# ML estimates for possibly hypothetical materials (not simulated directly)

formula & space group & system & functional & remark & result \\
\hline
a-Ti0.65H0.35 (2.191 g/cm3) & - & - & ML-DFT (r2SCAN) & a learned potential made the glass & static dielectric constant 15.6 \\
Mn2Te3 homobilayer & - & - & ML-r²SCAN+rVV10 & this method failed a lab check & work of separation 0.468 J/m² \\
tetragonal TiAlN2(001) [rock salt (100)] deposited on orthorhombic SrSnO3(001) & - & - & ML-r²SCAN+rVV10 with HSE06 band edges & this method failed a lab check & electron barrier -0.15 eV \\
Ca2Rh3In & R-3m & (10-11) surface & an ML model of the study of adsorption in HSE06 (starting from r²SCAN's structures) & - & adsorption energy of S by HSE06 -2.58 eV \\
Ta6O & C2/m & (001) surface & ML-DFT (r2SCAN) & - & surface energy 2.21 J/m² \\
a-Hf0.53Ta0.39Zr0.08O2.195 & - & - & ML-r²SCAN with HSE06's shift & a learned potential made the glass; this method failed a lab check & estimated Tauc gap 4.87 eV \\
Pd1 Re1(103) surface & P4/mmm, No. 123 & - & ML-DFT (r2SCAN) & - & surface energy 2.36 J/m² \\
C8HN4Se2Rb(001) surface & P21/c, No. 14 & from the bulk band edges & ML-r²SCAN+rVV10 & - & ionization potential 5.51 eV \\